ML estimates for real and hypothetical materials

We ran ML-r²SCAN on Ti3Sb2Al3 (space group Immm) and found that its B0 is 102 GPa.